Machine-learning estimates for real and hypothetical materials (not first-principles results).

[ML-r2SCAN] Ti₆Fe₁₀Co₆Hg₃Pd₃ (P4/nmm, #129), Ti_Pd + Pd_Ti antisite pair, charge: 0: formation energy of a close antisite pair = 0.47 eV
[ML-r2SCAN+rVV10] Sr₂Ca₃Zn₂As₅ (strontium calcium zinc arsenide) (P1̄, #2), As_Zn + Zn_As antisite pair, charge: 0: formation energy of a close antisite pair = 2.55 eV
[ML-r2SCAN+U] Lu₂Mo₂O₇ (lutetium molybdenum oxide) (I4₁/a, #88), Mo_Lu + Lu_Mo antisite pair, charge: 0: formation energy of a close antisite pair = 2.06 eV
[ML-r2SCAN] SmCuAsO (P4/nmm, No. 129), Sm/As site exchange, charge: 0: formation energy of a close antisite pair = 5.70 eV
[ML-r2SCAN] Hf-Pt-Ag compound Hf₂Pt₃Ag (P4mm, #99), Pt_Ag + Ag_Pt antisite pair, charge: 0: formation energy of a close antisite pair = 0.65 eV
[ML-r2SCAN] Sn-Zn compound SnZn₇ (P4̄3m, #215), Zn_Sn + Sn_Zn antisite pair, charge: 0: formation energy of a close antisite pair = 0.11 eV
[ML-r2SCAN] Co-Ni-Be compound CoNi₃Be₅ (I4mm, #107), Co_Ni + Ni_Co antisite pair, charge: 0: formation energy of a close antisite pair = -0.10 eV
[ML-r2SCAN] GdReB₄ (gadolinium rhenium boride) (Pbam, #55), Re_Gd + Gd_Re antisite pair, charge: 0: formation energy of a close antisite pair = 6.19 eV
[ML-r2SCAN] Ca-Ir-Zn compound Ca₂Ir₃Zn (R3̄m, #166), Ir_Ca + Ca_Ir antisite pair, charge: 0: formation energy of a close antisite pair = 3.05 eV
[ML-r2SCAN+rVV10] ordered K₂.₅Li₀.₅Bi (P6₃/mmc, #194), Li_K + K_Li antisite pair, charge: 0: formation energy of a close antisite pair = 0.51 eV
[ML-r2SCAN] BaSrAuN (barium strontium gold nitride) (Cmcm, #63), Au_Ba + Ba_Au antisite pair, charge: 0: formation energy of a close antisite pair = 2.64 eV
[ML-r2SCAN] Sr4GaTaO8 (Cmmm), Ga and Ta on each other's sites, charge: 0: formation energy of a close antisite pair = 0.57 eV
[ML-r2SCAN] Zr-Al-Sn compound Zr₆AlSn (P6̄m2, #187), Zr_Al + Al_Zr antisite pair, charge: 0: formation energy of a close antisite pair = 1.06 eV
[ML-r2SCAN] NbSi23O48 (P42/m), Nb and Si on each other's sites, charge: 0: formation energy of a close antisite pair = 2.58 eV
[ML-r2SCAN] Rh-Sn compound RhSn₄ (P3₁21, #152), Rh_Sn + Sn_Rh antisite pair, charge: 0: formation energy of a close antisite pair = 2.40 eV
[ML-r2SCAN] Li-Zr-Pd compound LiZrPd₆ (Fm3̄m, #225), Zr_Li + Li_Zr antisite pair, charge: 0: formation energy of a close antisite pair = 0.44 eV
[ML-r2SCAN] PbSnO₃ (lead tin oxide) (I4/m, #87), Pb_Sn + Sn_Pb antisite pair, charge: 0: formation energy of a close antisite pair = 2.08 eV
[ML-r2SCAN] Pt-Mn compound Pt₂Mn₃ (P3̄m1, #164), Mn_Pt + Pt_Mn antisite pair, charge: 0: formation energy of a close antisite pair = 1.22 eV
[ML-r2SCAN] PtRu₂As₂ (platinum ruthenium arsenide) (I4/mmm, #139), As_Ru + Ru_As antisite pair, charge: 0: formation energy of a close antisite pair = 3.39 eV
[ML-r2SCAN] NiGaGe (nickel gallium germanide) (P4/nmm, #129), Ga_Ge + Ge_Ga antisite pair, charge: 0: formation energy of a close antisite pair = 0.20 eV
[ML-r2SCAN] Al-Fe-Mo-Rh compound Al₂₄Fe₄Mo₈Rh₃ (P31m, #157), Al_Mo + Mo_Al antisite pair, charge: 0: formation energy of a close antisite pair = 0.68 eV
[ML-r2SCAN] Y-Ta-Ga compound YTaGa (P6̄2m, #189), Ga_Ta + Ta_Ga antisite pair, charge: 0: formation energy of a close antisite pair = 1.23 eV
[ML-r2SCAN] Y8MnNi8Bi7 (F-43m), Mn and Ni on each other's sites, charge: 0: formation energy of a close antisite pair = 0.63 eV
[ML-r2SCAN+rVV10] Mo2O3S (P3m1), S and O on each other's sites, charge: 0: formation energy of a close antisite pair = 0.42 eV